Learned estimates of DFT results (not simulated directly):

With ML-r²SCAN, we obtain for SrHf3Be2Ag6O12 (I-4) a hole mass of 3.7 m_e.